Formula; Space group; System; Functional; Remark; Result
orthorhombic Cr2P5Ir5O30; Pmmn; Cr_P + P_Cr antisite pair, charge: 0; ML-r2SCAN+U; -; formation energy of a pair of neighbouring anti-site defects 1.19 eV
amorphous SiO2/HfO2 with a mixed-oxide dipole layer (75% Ti, 25% P); -; -; ML-DFT (r2SCAN); "a learned potential made the glass; this method failed a lab check; the HfO2 is largely crystalline"; threshold voltage shift -0.207 V
tin in tungsten at 900 K; -; -; ML-DFT (r2SCAN); -; ΔG_seg at grain boundaries -1.51 eV
monoclinic LaY3Te6; P21/m; Y monovacancy; ML-DD-RSH-CAM; further charges may be stable; E(0/−1) - E_VBM 0.05 eV